Surrogate-model predictions

{"formula": "germanium", "case": "interstitial P atom carrying total charge 0", "xc": "estimated r2SCAN", "hopping barrier for long-range diffusion [eV]": 0.68}
{"formula": "Si2N2O", "sg": "Cmc21", "case": "Re substituting for Si beside C replacing an O atom", "xc": "ML-predicted HSE06", "remark": "shallow levels aren't counted", "location of ε(+3/+2) above the valence band edge [eV]": 0.15}
{"formula": "bulk 2H-MoS2", "case": "P-on-S substitution and an interstitial Co atom side by side", "xc": "ML-HSE06", "binding energy when E_F lies at mid-gap [eV]": 0.64}
{"formula": "orthorhombic YF3", "case": "+3 state of the Cr interstitial", "xc": "ML-predicted r2SCAN", "migration enthalpy [eV]": 1.86}
{"formula": "4H-SiC", "case": "complex of Zn on the C sublattice and Ge at a site normally held by C at nearest-neighbour separation", "xc": "ML-predicted HSE06", "remark": "shallow levels aren't counted", "transition level below conduction band (+2/+1) [eV]": 2.77}
{"formula": "m-HfO2", "case": "Y occupying one Hf site as a nearest neighbour of one O atom in place of a host Hf atom", "xc": "surrogate HSE06", "remark": "shallow levels aren't counted", "-3/-4 level below the conduction band minimum [eV]": 1.16}
{"formula": "h-BN", "case": "nearest-neighbour pair of one Si atom in place of a host B atom and the C-on-B substitution", "xc": "ML-estimated HSE06", "reaction energy gain for C_B(+1) + Si_B(0) → C_B–Si_B(+1) [eV]": 0.36}
{"formula": "zinc-blende GaP", "case": "Be on the Ga sublattice and the Mg-on-Ga substitution on neighbouring sites", "xc": "surrogate HSE06", "binding energy, neutral complex from neutral partners [eV]": -0.32}